Neural-network predictions (not calculations)

[ML-r²SCAN+rVV10] KHg(CN)₂I(010) (Cmcm): ionization energy = 6.26 eV
[ML-r²SCAN+rVV10] RbGeTaO5 (C2/c), (110) surface: ionization energy = 5.99 eV